{"formula": "Hf1 K2 S4 Sn1", "sg": "#10", "xc": "ML-r2SCAN+rVV10", "electron effective mass m* [m0]": 0.58}
{"formula": "Al2 S2 Te2 Zn1", "sg": "#2", "xc": "ML-r2SCAN, without spin-orbit coupling, over all directions", "electron effective mass m* [m0]": 0.38}
{"formula": "Cr2 Cu2 O16 Ra1 V2 Y1", "sg": "#160", "xc": "ML-r2SCAN+U", "electron effective mass m* [m0]": 11.1}
{"formula": "Cr2 O6 Os1", "sg": "#87", "xc": "ML-r2SCAN+U", "electron effective mass m* [m0]": 2.07}